# Values estimated by a neural network for materials that may not exist

## Fe$_{8}$NH in P4/mmm, neutral missing nitrogen atom (v$_{N}$), N-rich
ML-r2SCAN results
formation energy: 1.1 eV

## Y2SiO5 in C2/c, Zr on Y's site
ML-HSE06 results
remark: further charges may be stable
transition level above valence band (+1/0): 5.5 eV

## C$_{6}$H$_{7}$BrIN in P$\bar{1}$
ML-r2SCAN+rVV10 results
electron effective mass: 4 electron masses

## MgSe in P2/m
ML-r2SCAN results
predicted band gap: 2.8 eV

## V$_{7}$F$_{2}$Al in P4/mmm
ML-r2SCAN results
bulk modulus: 139 GPa

## non-crystalline GaGeSiSe (atomic ratio Ga:Ge:Si:Se = 10:4:15:71)
ML-r2SCAN+D3 results
remark: a learned potential made the glass
formation energy: -0.3 eV/atom

## Al5MnN5 in C2/m, N migration by the vacancy mechanism, path: the easiest
ML-r2SCAN on a learned potential's paths results
migration barrier: 2.9 eV

## Sb$_{3}$SBr$_{7}$ in Cm, (112)-oriented surface
ML-r2SCAN+rVV10 results
surface energy: 0.2 J/m²

## Sr$_{3}$CaNi$_{6}$W$_{15}$ in P2/m
ML-HSE06 results
predicted band gap: 0.0 eV

## non-crystalline Y–Zr–O–N (18.9 at.% Y, 18.1 at.% Zr, 59.8 at.% O and 3.1 at.% N)
ML-r2SCAN+rVV10 results
remark: a learned potential made the glass
density: 5.3 g/cm³

## MoIn4Sb3O16 in P-1
ML-r2SCAN results
bulk modulus: 187 GPa

## Rb$_{4}$HfAu$_{3}$Se$_{8}$ in C2/m, (11$\bar{1}$)-oriented surface
ML-r2SCAN+rVV10 results
work function: 4.6 eV

## Ca$_{3}$Hf$_{12}$TiC$_{15}$N$_{5}$ in F$\bar{4}$3m
ML-HSE06 results
predicted band gap: 0.0 eV

## HgF$_{2}$ in P4$_{2}$/mnm
ML-r2SCAN results
shear modulus: 12 GPa

## V3Pd on GaP(001)
ML-r2SCAN with HSE06 band edges results
remark: this method failed a lab check
electron barrier: 1.2 eV

## AgVP2Se6 in P1
ML-r2SCAN+rVV10 results
remark: without LO-TO splitting
highest zone-center phonon: 490 cm⁻¹

## amorphous Zr85Y15 oxynitride with 48% N
ML-r2SCAN with HSE06's shift results
remark: a learned potential made the glass; this method failed a lab check
predicted Tauc gap: 3.0 eV

## BeMoN$_{2}$ in I2$_{1}$2$_{1}$2$_{1}$
ML-r2SCAN results
predicted band gap: 0.9 eV

## ordered La$_{2}$Se$_{0.75}$S$_{2.25}$ in P$\bar{1}$, interstitial phosphorus atom (P$_{i}$)
an ML model of the study of a defect (r2SCAN+rVV10, against HSE06's band edges) results
remark: further charges may be stable
defect's formation energy in mid-gap, under the growth that favours it: 1.7 eV

## Ta$_{2}$In$_{2}$CuAgAu$_{2}$ in P$\bar{4}$m2
ML-r2SCAN results
plasma frequency: 4.0 eV

## Na$_{2}$NdTaO$_{6}$ in P2$_{1}$/c
ML-r2SCAN results
hole mass: 6 m_e

## K$_{2}$Cu$_{2}$GeSe$_{4}$ in Ibam
ML-HSE06 results
predicted band gap: 1.8 eV

## Mn$_{2}$RuAl in F$\bar{4}$3m
ML-r2SCAN results
formation energy: -0.4 eV per atom

## monolayer ZrS3 on Ag(100)
ML-r2SCAN+rVV10 with HSE06 band edges results
remark: this method failed a lab check
electron barrier: 0.1 eV